Estimates for ideal, clean interfaces

With ML-estimated r2SCAN+rVV10, we obtain for a HfO2(001) (P42/nmc)/ScTaO4(010) (P2/c) stack a work of separation W_sep of 2.2 J m⁻².
With ML-estimated r2SCAN+rVV10, we obtain for Mo(110) on rutile-type ZnF2(110) (remark: this method failed a lab check: a work of adhesion's change between two substrates) a work of separation W_sep of 1.04 J m⁻².
With ML-estimated r2SCAN+rVV10, we obtain for a MgSc2S4(110) (Fd-3m)/TiO2(101) (I41/amd) stack a work of separation W_sep of 0.8 J m⁻².
Calculations on a HfN(100) (Fm-3m)/LaBi(100) (Fm-3m) stack with ML-estimated r2SCAN+rVV10 yield a work of separation W_sep of 1.29 J m⁻².